Machine-learning estimates, not calculations

Calculations on vacancy-mediated vanadium diffusion on the silicon sublattice in hexagonal SiC in No. 186 (4H, 2+ charge state) with surrogate HSE06 hybrid DFT yield a migration barrier of 5.71 eV.
With surrogate r2SCAN, we obtain for Sc(Si) diffusing via V(Si), q = -2 in silicon a migration enthalpy of 2.1 eV.